Wherever a method is named below, the value is a machine-learned estimate of what it would give, not a calculation or measurement. Some random noise has been added.

Estimated HSE06 binding energy for neutral defects (energy cost of separating the pair) for a pair made of a Mn dopant on a Ga site and a Br dopant on an O site (MnGa–BrO) in ZnGaInO₄ (P2/m, No. 10, ordered alloy phase): about 0.9 eV.
System: a nearest-neighbor Be_{Si}–Fᵢ pair in elemental silicon; functional: estimated HSE06; E_bind (energy released on pairing) for neutral pair from neutral constituents: 2.1 eV.
What does estimated HSE06 give for the binding energy (positive if they attract) (between neutral defects) of In on N's site next to interstitial Na in Si2N2O (Cmc21)? 3.3 eV.
[estimated r2SCAN+rVV10] The relaxed separation energy per unit area for W(110) in contact with Pd2Si(11-21) (Fe2P type) across an interface containing 0.31 ML of H (remark: this method has passed no lab check, and failed one on pairs that react) is 3.1 J/m^2.
Q: What is the estimated r2SCAN relaxed film-substrate work of separation for the Ru(0001)/Si3N4(10-10) (β-silicon nitride structure) interface after the addition of F at a coverage of 3/4 ML (remark: not checked against measurements)? A: 1.6 J/m^2.
At the estimated HSE06 level, the binding energy (neutral defects, positive if bound) for a titanium interstitial complexed with an interstitial hafnium atom (Ti(i)–Hf(i)) in tetragonal SrTiO3 is 0.1 eV.
Evaluating the dopant segregation energy (best interface site relative to the semiconductor interior, negative if the interface is preferred) for a substitutional As atom at the interface that Si(111) forms with BaGe (remark: an idealized interface) with estimated r2SCAN gives -1.7 eV.
Method: estimated r2SCAN+rVV10; property: work of separation (relaxed separated slabs minus the joined interface, per unit area, with the impurity on its preferred side); structure: the interface between Os(0001) and GeO2(110) (rutile structure) containing 1.1e15 Cl atoms per square centimetre (remark: this method failed a lab check: a work of adhesion's change between two substrates); value: about 0.9 J/m^2.
With the estimated r2SCAN functional, the bulk-to-interface segregation energy for Cl at an interstitial site at the interface of HfZn2 on Si(001) (remark: an idealized interface) works out to -1.95 eV.
The estimated HSE06 data give the binding energy (positive if they attract) (between neutral defects) for a C substitutional on O paired with a Se substitutional on O in alpha-quartz silicon(IV) oxide (#154) as 1.3 eV.
Note on As on a host lattice site at the Si(111) face beneath a layer of Hf3Si2 (remark: an idealized interface): interfacial dopant segregation energy with estimated r2SCAN is about -1.21 eV.
If estimated HSE06 is used for C on Mo's site next to interstitial Ni in 2H-MoS2 (P63/mmc), the resulting binding energy of the complex (neutral pair from neutral constituents, positive means attraction) is 2.7 eV.
For the Sn_Si-O_Si associate in diamond cubic Si, the binding energy (positive if they attract) (between neutral defects) at the estimated HSE06 level of theory is 1.0 eV.
